Machine-learning estimates, not calculations

Within surrogate r2SCAN, the -1 state of vacancy-assisted N on As sites (with V_As) in AlAs (F-43m) (zinc-blende) is found to have a migration enthalpy of 2.58 eV.
Within ML-r2SCAN, vacancy-mediated Se diffusion in CoSi2 (Fm-3m) (fluorite-type, on Co's site, paired with a vacancy of Co) is found to have a migration enthalpy of 3.22 eV.
Within estimated r2SCAN, Ge-site Ca with an adjacent Ge vacancy [-6] in GeO2 (P42/mnm) (rutile) is found to have a rate-limiting migration barrier of 2.46 eV.
The +3 state of Nb_i in GaAs (F-43m) (zinc-blende) was studied in ML-estimated r2SCAN, where its long-range migration barrier equals 1.74 eV.